Neural-network predictions for materials that may not exist.

* MgSeO3 [Pm], Se vacancy (Vac_Se) diffusion, ion charge: 2, path: the easiest: ML-r2SCAN on a learned potential's paths migration barrier 1.48 eV
* YScN2 [P4/nmm]: ML-r2SCAN meta-GGA estimated E_gap 0.33 eV
* ZnRhSr [P4/nmm]: ML-r2SCAN meta-GGA G 22.0 GPa
* AlGaCu2Se2S2 [C2], H interstitial: ML-r2SCAN with HSE06 band edges (remark: further charges may be stable) (+1/0) thermodynamic transition level above the valence band edge 1.01 eV
* Ru3OsCa2 [Cm]: ML-r2SCAN meta-GGA ωp 3.73 eV
* Fm-3m LaN(100) on R-3m CuAlO2(01-12): ML-r2SCAN+rVV10 (remark: this method failed a lab check) work of separation (WoS) 0.92 J m⁻²
* In0.25Al0.1875Ga0.5625As–AlP0.3125As0.6875 heterointerface, strained to GaAs (001): ML-HSE06 + SOC (remark: this method failed a lab check) band offset CBM(second layer) − CBM(first layer) -0.02 eV
* P2Te2O9 [Cc], F on O's site: ML-HSE06 hybrid DFT (remark: further charges may be stable) (0/-1) thermodynamic transition level above the valence band edge 3.97 eV